Estimates for ideal, clean interfaces

estimated r2SCAN+rVV10 predicts that C49 ZrSi2 (010) on tetragonal ZnSnP2 (100) (remark: this method failed a lab check: work of separation) has a work of separation W_sep of 2 J m-2.

estimated r2SCAN+rVV10 predicts that P-3m1 SrMg2N2(0001) on I-42d CuAlS2(101) has a work of separation W_sep of 1.2 J m-2.

estimated r2SCAN+rVV10 predicts that cubic Pd3Sn (100) on cubic Ba2MgWO6 (100) (remark: this method failed a lab check: work of separation) has a work of separation W_sep of 1.6 J m-2.

estimated r2SCAN+rVV10 predicts that hexagonal TaSi2 (10-10) on monoclinic LaVO4 (001) (remark: this method failed a lab check: work of separation) has a work of separation W_sep of 1.6 J m-2.

estimated r2SCAN+rVV10 predicts that cubic La2O3 (110) on tetragonal AlInP2 (112) [zincblende (110)] has a work of separation W_sep of 1.4 J m-2.

estimated r2SCAN+rVV10 gives α-BiNbO4 (010) on trigonal BaSb2O6 (10-11) a work of separation W_sep of 0.3 J m-2.

estimated r2SCAN+rVV10 gives bcc V (110) on L10 NbIr (110) a work of separation W_sep of 5.8 J m-2.

estimated r2SCAN+rVV10 predicts that cubic LaSn3 (100) on orthorhombic RuSb2 (101) (remark: this method failed a lab check: work of separation) has a work of separation W_sep of 1.9 J m-2.

estimated r2SCAN+rVV10 gives orthorhombic CoGe2 (110) on rhombohedral Ca2Pt3O8 (0001) (remark: this method failed a lab check: work of separation) a work of separation W_sep of 1.4 J m-2.

estimated r2SCAN+rVV10 gives hexagonal Nb3Te4 (10-10) on tetragonal Pd4S (100) a work of separation W_sep of 2.2 J m-2.

estimated r2SCAN+rVV10 gives cubic TiW (100) [bcc (100)] on TaN (11-20) (P-62m) a work of separation W_sep of 4.2 J m-2.

estimated r2SCAN+rVV10 gives cubic FeNi3 (110) on tetragonal HfO2 (100) (remark: this method failed a lab check: work of separation) a work of separation W_sep of 2.5 J m-2.

estimated r2SCAN+rVV10 gives cubic TiN (100) on monoclinic As2S3 (010) (remark: this method failed a lab check: work of separation) a work of separation W_sep of 0.7 J m-2.

estimated r2SCAN+rVV10 predicts that orthorhombic ZrPtGe (001) on hexagonal InGaO3 (10-10) (remark: this method failed a lab check: work of separation) has a work of separation W_sep of 2 J m-2.

estimated r2SCAN+rVV10 predicts that P21 HfZrO4(102) [ferroelectric hafnia (210)] on Pna21 MgGeN2(010) has a work of separation W_sep of 1.9 J m-2.

estimated r2SCAN+rVV10 gives orthorhombic Pt3Ge2 (100) on cubic Ca (111) a work of separation W_sep of 3.2 J m-2.

estimated r2SCAN+rVV10 gives fcc Pd (100) on tetragonal Zr3Te (100) a work of separation W_sep of 4.1 J m-2.

estimated r2SCAN+rVV10 predicts that SiC (110) (F-43m) on orthorhombic LaGaO3 (100) has a work of separation W_sep of 3.5 J m-2.

estimated r2SCAN+rVV10 gives cubic Ir (111) on β-NaN3 (01-12) (remark: this method failed a lab check: work of separation) a work of separation W_sep of 0.7 J m-2.

estimated r2SCAN+rVV10 predicts that rhombohedral Ba3As2O8 (01-12) on tetragonal CuInSe2 (110) has a work of separation W_sep of 0.8 J m-2.

estimated r2SCAN+rVV10 predicts that A15 Nb3Au (110) on monoclinic Pd7Se2 (10-1) has a work of separation W_sep of 4.5 J m-2.

estimated r2SCAN+rVV10 gives C15 ZrW2 (111) on anti-ThCr2Si2-type Gd2BiO2 (001) a work of separation W_sep of 3.3 J m-2.

estimated r2SCAN+rVV10 predicts that tetragonal TiAlN2 (110) [rock salt (100)] on orthorhombic LaAsTe (100) (remark: this method failed a lab check: work of separation) has a work of separation W_sep of 0.6 J m-2.

estimated r2SCAN+rVV10 predicts that P63/mmc PdTe(10-10) on P42/mnm ZnSb2O6(101) (remark: this method failed a lab check: work of separation) has a work of separation W_sep of 0.6 J m-2.